Estimates for ideal, clean interfaces

ML-r2SCAN+rVV10 run on orthorhombic Ru4Si3(001) covered by cubic RuAl(100) finished: work of separation W_sep = 4.88 J m-2
ML-r2SCAN+rVV10 run on I-43d Th3P4(110) on Fm-3m SnF3(110) finished: work of separation W_sep = 2.21 J m-2
ML-r2SCAN+rVV10 run on monoclinic Ni3Sn4(20-1) covered by hexagonal TaSi2(10-11) finished: work of separation W_sep = 2.66 J m-2
ML-r2SCAN+rVV10 run on cubic Ba3SnO(111) covered by cubic Co2FeAl(111) finished: work of separation W_sep = 2.54 J m-2
ML-r2SCAN+rVV10 run on I-42d SiO2(110) on P-421m AgYTe2(100) finished: work of separation W_sep = 1.36 J m-2
ML-r2SCAN+rVV10 run on P63/mcm Sc5Si3(10-10) on P6/mmm YSi2(10-11) finished: work of separation W_sep = 2.31 J m-2
ML-r2SCAN+rVV10 run on cubic NbN(100) covered by hexagonal LaCu2(10-11) finished: work of separation W_sep = 1.84 J m-2
ML-r2SCAN+rVV10 run on trigonal ZrTe2(0001) covered by cubic Na(110) finished: work of separation W_sep = 0.99 J m-2
ML-r2SCAN+rVV10 run on Fm-3m Ir(100) on Cmcm ZrSi2(021) finished: work of separation W_sep = 5.14 J m-2
ML-r2SCAN+rVV10 run on hexagonal Ti3AlC2(0001) covered by tetragonal NbGa3(101) finished: work of separation W_sep = 3.76 J m-2
ML-r2SCAN+rVV10 run on tetragonal MgF2(110) covered by orthorhombic SrGa2Te4(010) finished: work of separation W_sep = 0.37 J m-2
ML-r2SCAN+rVV10 run on monoclinic BaBiO3(10-1) covered by cubic Sc3InN(110) (remark: this method failed a lab check: work of separation) finished: work of separation W_sep = 4.18 J m-2
ML-r2SCAN+rVV10 run on orthorhombic ZrSi2(021) covered by cubic ThN(100) finished: work of separation W_sep = 2.01 J m-2
ML-r2SCAN+rVV10 run on I4/mcm Ni2B(110) on P4/mmm K2PdCl4(201) (remark: this method failed a lab check: work of separation) finished: work of separation W_sep = 1.17 J m-2
ML-r2SCAN+rVV10 run on R-3 La4Ti3O12(01-12) on Fddd RuGa2(001) finished: work of separation W_sep = 1.14 J m-2
ML-r2SCAN+rVV10 run on Fm-3m Cu(100) on Pm-3m MgAg(100) finished: work of separation W_sep = 2.3 J m-2
ML-r2SCAN+rVV10 run on cubic YB12(111) covered by cubic HoS(100) finished: work of separation W_sep = 2.3 J m-2
ML-r2SCAN+rVV10 run on trigonal ZrS2(0001) covered by rhombohedral Y6WO12(11-20) finished: work of separation W_sep = 0.48 J m-2
ML-r2SCAN+rVV10 run on P63/mmc K3Sb(0001) on P63/mmc InGaO3(0001) finished: work of separation W_sep = 1.19 J m-2
ML-r2SCAN+rVV10 run on cubic Na2Se(111) covered by trigonal La2O2Se(01-11) finished: work of separation W_sep = 0.37 J m-2
ML-r2SCAN+rVV10 run on Pnma PtGe(001) on Cmcm YGe3(021) finished: work of separation W_sep = 1.9 J m-2
ML-r2SCAN+rVV10 run on Im-3m Ta(100) on I-42d AgGaTe2(103) (remark: this method failed a lab check: work of separation) finished: work of separation W_sep = 2.71 J m-2
ML-r2SCAN+rVV10 run on interface between Al(001) and ZrN(001) (remark: this method has passed no lab check, and failed one on pairs that react) finished: work of separation W_sep = 1.84 J m-2
ML-r2SCAN+rVV10 run on cubic MgAg(110) covered by hexagonal Pt2Ge(10-11) finished: work of separation W_sep = 2.82 J m-2